Surrogate-model predictions

Al2O3 (space group C2/m), tantalum hopping via vacancies, θ-phase, on Al's site, paired with a vacancy of Al, charge -1 / ML-r2SCAN / energy barrier for diffusion (excluding formation): 2.75 eV
beta-Si3N4 (space group P63/m), Na at a Si site next to Nb replacing a Si atom / ML-predicted HSE06 (remark: shallow levels aren't counted) / transition level below conduction band (-1/-2): 3.77 eV
β-Ga2O3 (space group C2/m), Mg at a site normally held by Ga directly beside substitutional Ca on the Ga site / surrogate HSE06 / stabilization energy of the pair in Ca_Ga(-1) + Mg_Ga(0) → Ca_Ga–Mg_Ga(-1): 0.22 eV
wurtzite GaN (space group P63mc), substitutional Li on the Ga sublattice paired with a Re atom occupying a Ga site / surrogate HSE06 / binding energy (positive if they attract) (Li_Ga(-2) + Re_Ga(+2) → Li_Ga–Re_Ga(0)): 2.17 eV